None of the values below was calculated or measured; each is a machine-learned estimate of what the named method would yield. Some random noise has been added.

Within the ML-predicted r2SCAN meta-GGA approximation, the segregation energy (energy change on moving the dopant from inside the semiconductor to its most stable interface site) for the Y₃Ge₅ (AlB2 type with ordered vacancies)/Si(111) interface with gallium on a host lattice site (remark: an idealized interface) takes the value -1.36 eV.
When an interstitial lithium atom at the interface of Si(001) with an overlayer of W (bcc) (remark: an idealized interface) is treated with ML-predicted r2SCAN meta-GGA, the best-site segregation energy (interface minus semiconductor interior) is about -0.94 eV.
As for an overlayer of In(101) on C-terminated W₂C(110) with a sheet density of 1.1e15 oxygen atoms per cm² at the buried interface (remark: not checked against measurements), the relaxed adhesion energy (work per area to split the interface, minimized over which surface keeps the impurity) with ML-predicted r2SCAN meta-GGA comes out at 0.8 J/m2.
As for a defect pair of a tungsten dopant on a germanium site and a manganese dopant on a germanium site in zinc-blende Si$_{0.5}$Ge$_{0.5}$ (ordered alloy), the pair binding energy (neutral defects, isolated defects minus complex) with ML-predicted HSE06 hybrid DFT comes out at about 0.6 eV.
Property: overall binding energy; system: the ZnB3V cluster in diamond cubic silicon (Fd-3m, #227) (remark: all defects neutral); ML-predicted HSE06 hybrid DFT value: 3.4 eV.
The predicted interfacial segregation energy for interstitial tungsten sitting between the Pt film and the Si(110) surface (remark: an idealized interface), using ML-predicted r2SCAN meta-GGA, is -1.7 eV.
ML-predicted HSE06 hybrid DFT complex binding energy for neutral defects (positive = bound) for a defect pair of interstitial chlorine and interstitial sulfur in corundum (aluminium oxide): 2.16 eV.
ML-predicted r2SCAN meta-GGA predicts the interfacial segregation energy (energy at the preferred interface site, taking the semiconductor interior as zero) for indium on the Si sublattice at the interface of Be₅Au on Si(001) (remark: an idealized interface) to be about -1.9 eV.
Property: pairing energy (positive means attraction) for neutral defects; system: Ni_{Ge}-Hf_{i} in α-germanium; ML-predicted HSE06 hybrid DFT value: 2.4 eV.
System: a beryllium vacancy defect paired with a niobium-for-beryllium substitution in wurtzite beryllium oxide; functional: ML-predicted HSE06 hybrid DFT; binding energy (neutral pair from neutral constituents, energy released on pairing): 8.56 eV.
The ML-predicted r2SCAN meta-GGA functional places the segregation energy (final minus initial energy as the dopant leaves the semiconductor interior for the best interface site) for antimony occupying one Si site at the interface that Si(110) forms with NiSi₂ (remark: an idealized interface) at -0.3 eV.
The binding energy (positive if they attract) (between neutral defects) obtained with ML-predicted HSE06 hybrid DFT for a vacancy of Ga next to S on P's site in zinc-blende GaP (F-43m) is about 2.7 eV.
ML-predicted r2SCAN+rVV10 puts the film-substrate work of separation (including relaxation, with the impurity remaining on the surface where it is more stable) for Rh(111)/LaPO₄(010) with 5.8 magnesium atoms per square nanometre between film and substrate (remark: this method failed a lab check: a work of adhesion's change between two substrates) at 1.4 J/m2.
We report the ML-predicted HSE06 hybrid DFT capture energy (drop in energy on adding one neutral interstitial to the neutral cluster) for the complex formed when an extra titanium atom between lattice sites joins the BV cluster in diamond-cubic Ge as 4.0 eV.
